Surrogate-model predictions

* bct In (001)/cubic Mo$_3$Ge (100): ML-estimated r2SCAN+rVV10 W$_{sep}$ 2.71 J/m2
* Fm-3m Au(110) on P213 CoSi(100): ML-estimated r2SCAN+rVV10 W$_{sep}$ 2.42 J/m2
* hexagonal C (0001)/cubic CoSi (100): ML-estimated r2SCAN+rVV10 W$_{sep}$ 0.35 J/m2
* hexagonal MoP (10-10)/rhombohedral NaRhO$_2$ (10-14): ML-estimated r2SCAN+rVV10 (remark: this method failed a lab check: work of separation) W$_{sep}$ 1.69 J/m2
* tetragonal TiAlN$_2$ (110) [rock salt (100)]/NaCl-type ErAs (100): ML-estimated r2SCAN+rVV10 W$_{sep}$ 1.61 J/m2
* body-centered cubic Mo (110)/orthorhombic CsPbBr$_3$ (010): ML-estimated r2SCAN+rVV10 (remark: this method failed a lab check: work of separation) W$_{sep}$ 1.45 J/m2
* tetragonal Ta$_2$Ni (110)/NaCl-type ThSe (100): ML-estimated r2SCAN+rVV10 W$_{sep}$ 2.97 J/m2
* body-centered cubic Li (100)/orthorhombic SiS$_2$ (010): ML-estimated r2SCAN+rVV10 (remark: this method failed a lab check: work of separation) W$_{sep}$ 0.46 J/m2
* hexagonal Nb$_2$GaC (0001)/orthorhombic CaAg (010): ML-estimated r2SCAN+rVV10 W$_{sep}$ 2.26 J/m2
* P-3m1 CaZn2As2(0001) on I4/mmm Ba2ZrS4(001): ML-estimated r2SCAN+rVV10 W$_{sep}$ 0.72 J/m2
* Cmc21 Bi2GeO5(100) on Pnma CaZrO3(100): ML-estimated r2SCAN+rVV10 W$_{sep}$ 2.03 J/m2
* hexagonal Hf (10-11)/tetragonal Cr$_5$B$_3$ (101): ML-estimated r2SCAN+rVV10 W$_{sep}$ 5.33 J/m2
* FeSi-type PdGa (100)/cubic TiN (100): ML-estimated r2SCAN+rVV10 W$_{sep}$ 1.43 J/m2
* trigonal TiS$_2$ (0001)/trigonal SrZn$_2$P$_2$ (0001): ML-estimated r2SCAN+rVV10 W$_{sep}$ 0.53 J/m2
* rutile-type IrO$_2$ (100)/B2 YbIn (110): ML-estimated r2SCAN+rVV10 W$_{sep}$ 3.67 J/m2
* ε-GaSe (0001)/rhombohedral ScCl$_3$ (0001): ML-estimated r2SCAN+rVV10 W$_{sep}$ 0.23 J/m2
* monoclinic Co$_2$Al$_9$ (001)/rhombohedral CuGaO$_2$ (01-12): ML-estimated r2SCAN+rVV10 (remark: this method failed a lab check: work of separation) W$_{sep}$ 1.81 J/m2
* cubic ThN (100)/Pu2C3-type Y$_2$C$_3$ (100): ML-estimated r2SCAN+rVV10 W$_{sep}$ 2.02 J/m2
* L21 Co$_2$MnSn (110)/hexagonal Zr$_5$Al$_3$C (10-11): ML-estimated r2SCAN+rVV10 W$_{sep}$ 3.31 J/m2
* tetragonal PdHg (101)/CrB-type TaB (010): ML-estimated r2SCAN+rVV10 W$_{sep}$ 3.61 J/m2
* CoAl (110)–Si-terminated Mo$_5$Si$_3$ (110) interface: ML-estimated r2SCAN+rVV10 (remark: this method has passed no lab check, and failed one on pairs that react) W$_{sep}$ 3.59 J/m2
* cubic CoGa (110)/rutile-type IrO$_2$ (100): ML-estimated r2SCAN+rVV10 W$_{sep}$ 2.49 J/m2
* B2 HoHg (111)/cubic CaF$_2$ (111): ML-estimated r2SCAN+rVV10 (remark: this method failed a lab check: work of separation) W$_{sep}$ 0.77 J/m2
* orthorhombic Fe$_3$C (110)/hexagonal TaB$_2$ (10-11): ML-estimated r2SCAN+rVV10 W$_{sep}$ 3.6 J/m2
* orthorhombic ScAlN$_2$ (010) [wurtzite (10-10)]/trigonal La$_2$O$_2$Se (01-11): ML-estimated r2SCAN+rVV10 W$_{sep}$ 1.26 J/m2
* body-centered cubic Na (110)/cubic CsPbF$_3$ (110): ML-estimated r2SCAN+rVV10 (remark: this method failed a lab check: work of separation) W$_{sep}$ 0.42 J/m2
* oP$_{10}$-CrB$_4$ (101)/NaCl-type HoS (100): ML-estimated r2SCAN+rVV10 W$_{sep}$ 2.29 J/m2
* cubic Laves phase LuIr$_2$ (100)/tetragonal TaP (001): ML-estimated r2SCAN+rVV10 W$_{sep}$ 4.59 J/m2
* L21 Co$_2$MnSn (100)/rhombohedral NaTlO$_2$ (10-14): ML-estimated r2SCAN+rVV10 (remark: this method failed a lab check: work of separation) W$_{sep}$ 2.25 J/m2
* B1 MgO (100)/orthorhombic ZnCl$_2$ (100): ML-estimated r2SCAN+rVV10 W$_{sep}$ 0.64 J/m2
* hexagonal MoC (10-10)/ε-Ni$_3$N (11-21): ML-estimated r2SCAN+rVV10 W$_{sep}$ 4.33 J/m2
* Fd-3m Ti2C(100) on I4/mcm SrS2(112): ML-estimated r2SCAN+rVV10 (remark: this method failed a lab check: work of separation) W$_{sep}$ 2.74 J/m2